Machine-learning estimates, not calculations

| crystal | functional | remark | work of separation [J m⁻²] |
|---|---|---|---|
| cubic BaMoO3(100) on a tetragonal BaSrTi2O6(110) [perovskite (100)] substrate | surrogate r2SCAN+rVV10 | this method failed a lab check: work of separation | 2.9 |
| orthorhombic ZrPtGe(100) on a hexagonal Nb2GaC(0001) substrate | surrogate r2SCAN+rVV10 | - | 4.06 |
| tetragonal IrO2(110) on an orthorhombic NbB(010) substrate | surrogate r2SCAN+rVV10 | - | 5.16 |
| Fm-3m Co(100) on P63/mmc Mg(0001) | surrogate r2SCAN+rVV10 | - | 2.73 |
| Pnma SrY2O4(100) on Fm-3m CaF2(111) | surrogate r2SCAN+rVV10 | - | 0.44 |
| cubic PrH2(111) on a tetragonal BaTiO3(100) substrate | surrogate r2SCAN+rVV10 | this method failed a lab check: work of separation | 1.58 |
| Pm-3m BaNbO3(110) on C2/m TaTe2(20-1) | surrogate r2SCAN+rVV10 | - | 0.81 |
| cubic Al(111) on a hexagonal LaSeF(0001) substrate | surrogate r2SCAN+rVV10 | this method failed a lab check: work of separation | 0.75 |
| rhombohedral Th3N4(0001) on a rhombohedral ZrCl2(0001) substrate | surrogate r2SCAN+rVV10 | - | 0.28 |
| Pm-3m SrTl(110) on Pnma LaRhO3(001) | surrogate r2SCAN+rVV10 | this method failed a lab check: work of separation | 2.78 |
| rhombohedral Sb(0001) on a tetragonal SrGa4(101) substrate | surrogate r2SCAN+rVV10 | - | 0.71 |
| Pbcn V2C(110) on Fm-3m ThN(110) | surrogate r2SCAN+rVV10 | - | 3.55 |